Estimated by a model fitted to DFT

ML-HSE06 hybrid DFT gives O-site Ga next to Si-site Al in low quartz (SiO2) (remark: shallow levels aren't counted) a trap level Et − Ev (4+/3+) of 0.86 eV.

ML-HSE06 hybrid DFT gives Si-site Se next to a C-on-Si antisite in 4H-SiC (remark: shallow levels aren't counted) a trap depth Ec − Et (2+/+) of 1.48 eV.

estimated HSE06 hybrid DFT gives Re migration by the vacancy mechanism in AlAs (F-43m) (zinc-blende, on Al's site, paired with a vacancy of Al, charge +1) a migration barrier of 2.44 eV.

ML-estimated HSE06 hybrid DFT gives an interstitial vanadium atom next to an O-site vacancy in bixbyite In2O3 a pairing energy for Fermi energy at mid-gap (energy cost of separating the pair) of -1.62 eV.

surrogate r2SCAN meta-GGA predicts that diffusion of the N_O-V_O complex in polar orthorhombic HfO2 (q = +1) has a migration barrier of 1.23 eV.

surrogate HSE06 hybrid DFT gives W-site Si next to W-site Li in 2H-WS2 a pairing energy for (Li_W–Si_W)′′′ formed from Li_W′′ + Si_W′ (energy cost of separating the pair) of 0.02 eV.

estimated HSE06 hybrid DFT predicts that interstitial Sn (Sn_i) diffusion in rhombohedral LiTaO3 (q = 0) has a migration barrier of 0.87 eV.

ML-predicted HSE06 hybrid DFT predicts that a Ga-site vacancy next to O-site Se in monoclinic Ga2O3 has a pairing energy for Fermi energy at mid-gap (energy cost of separating the pair) of 3.75 eV.